# Predictions of a model fitted to DFT (not simulated directly)

According to ML-r²SCAN, orthorhombic Ba$_3$InP$_3$O$_{12}$ (space group Ibca, #73) has a high-frequency dielectric constant of 2.87.